Estimated by a model fitted to DFT

I4/mmm VNi3(001) on I4/mmm SnF4(001) by ML-predicted r²SCAN+rVV10 (remark: this method failed a lab check: work of separation) → work of separation (WoS) 2 J m⁻²
TiSi(210) (Pnma)/CoPt(100) (P4/mmm) by ML-predicted r²SCAN+rVV10 → work of separation (WoS) 4 J m⁻²
Ni(100) (Fm-3m)/MgBr2(0001) (P-3m1) by ML-predicted r²SCAN+rVV10 (remark: this method failed a lab check: work of separation) → work of separation (WoS) 0.4 J m⁻²
Fm-3m Pt(100) on R-3m Sb2Te3(0001) by ML-predicted r²SCAN+rVV10 (remark: this method failed a lab check: work of separation) → work of separation (WoS) 1.9 J m⁻²
Sm2O2Se(01-11) (P-3m1)/KZnF3(110) (Pm-3m) by ML-predicted r²SCAN+rVV10 → work of separation (WoS) 0.8 J m⁻²
CoGa3(111) (P42/mnm)/B(10-11) (R-3m) by ML-predicted r²SCAN+rVV10 (remark: this method failed a lab check: work of separation) → work of separation (WoS) 2.8 J m⁻²
Fe3Al2Si4(010) (Cmcm)/Ni2Si(001) (Pnma) by ML-predicted r²SCAN+rVV10 → work of separation (WoS) 3.9 J m⁻²
V6Si5(011) (Ibam)/MnAs(10-10) (P63/mmc) by ML-predicted r²SCAN+rVV10 → work of separation (WoS) 2.2 J m⁻²
TaN(10-10) (P-62m)/HfSiS(001) (P4/nmm) by ML-predicted r²SCAN+rVV10 → work of separation (WoS) 1.8 J m⁻²
Nb(100) (Im-3m)/K3AuO(100) (Pm-3m) by ML-predicted r²SCAN+rVV10 (remark: this method failed a lab check: work of separation) → work of separation (WoS) 1.1 J m⁻²
AlInAs2(100) (P-4m2) [zincblende (110)]/Ba2NF(10-14) (R-3m) by ML-predicted r²SCAN+rVV10 → work of separation (WoS) 0.9 J m⁻²
F-43m ScAuSn(110) on Pnma CaTiO3(100) by ML-predicted r²SCAN+rVV10 → work of separation (WoS) 1.4 J m⁻²
Cmcm TaB(001) on P63/mmc Ru2B3(10-10) by ML-predicted r²SCAN+rVV10 → work of separation (WoS) 4.9 J m⁻²
Sb(0001) (R-3m)/Y4C5(010) (Pbam) by ML-predicted r²SCAN+rVV10 → work of separation (WoS) 1.3 J m⁻²
P-3m1 Ti2O(01-11) on Fd-3m LaMg2(110) by ML-predicted r²SCAN+rVV10 → work of separation (WoS) 1.9 J m⁻²
Pm-3m TiIr3(110) on Pm-3m LuMg(100) by ML-predicted r²SCAN+rVV10 → work of separation (WoS) 5.6 J m⁻²
NdPdBi(100) (F-43m)/MgSb2O6(100) (P42/mnm) by ML-predicted r²SCAN+rVV10 → work of separation (WoS) 2.2 J m⁻²
CoSi(100) (P213)/Na(110) (Im-3m) by ML-predicted r²SCAN+rVV10 → work of separation (WoS) 1.5 J m⁻²
CaCd2Sb2(01-11) (P-3m1)/BaNiO3(10-10) (P63/mmc) by ML-predicted r²SCAN+rVV10 → work of separation (WoS) 0.3 J m⁻²
Th(110) (Fm-3m)/CaPtO3(110) (Cmcm) by ML-predicted r²SCAN+rVV10 (remark: this method failed a lab check: work of separation) → work of separation (WoS) 6.9 J m⁻²
XeF4(10-2) (P21/c)/InGaP2(001) (P-4m2) [zincblende (100)] by ML-predicted r²SCAN+rVV10 → work of separation (WoS) 1.7 J m⁻²
film of Al3Sc(111) on berlinite-type GaPO4(01−12) by ML-predicted r²SCAN+rVV10 (remark: this method failed a lab check: a work of adhesion's change between two substrates) → interfacial cleavage energy 1.5 J m⁻²
Dy(0001) (P63/mmc)/HfO2(110) (Fm-3m) by ML-predicted r²SCAN+rVV10 (remark: this method failed a lab check: work of separation) → work of separation (WoS) 2.2 J m⁻²
Sr(001) on NaF(110) (rock salt structure) by ML-predicted r²SCAN+rVV10 (remark: this method failed a lab check: a work of adhesion's change between two substrates) → interfacial cleavage energy 0.8 J m⁻²
MoO2(100) (P42/mnm)/W(110) (Pm-3n) by ML-predicted r²SCAN+rVV10 → work of separation (WoS) 3.2 J m⁻²
Au(001) on PdSi(111) (MnP structure) by ML-predicted r²SCAN+rVV10 (remark: this method has passed no lab check, and failed one on pairs that react) → interfacial cleavage energy 2.4 J m⁻²
Pa(101) (I4/mmm)/TaMoN(001) (P4/nmm) by ML-predicted r²SCAN+rVV10 → work of separation (WoS) 3.5 J m⁻²
ZrIr3(111) (Pm-3m)/TaTe4(100) (P4/mcc) by ML-predicted r²SCAN+rVV10 → work of separation (WoS) 1.9 J m⁻²
Pm-3m MgAu(110) on Fm-3m Co(111) by ML-predicted r²SCAN+rVV10 → work of separation (WoS) 2.7 J m⁻²
CuBr(110) (F-43m)/P(010) (Cmce) by ML-predicted r²SCAN+rVV10 → work of separation (WoS) 0.5 J m⁻²
P42/mnm MgF2(110) on I-42d AgAlSe2(101) by ML-predicted r²SCAN+rVV10 → work of separation (WoS) 0.7 J m⁻²
P-3m1 Nd2O2Se(0001) on I4/mmm Ca4As2O(101) by ML-predicted r²SCAN+rVV10 → work of separation (WoS) 0.8 J m⁻²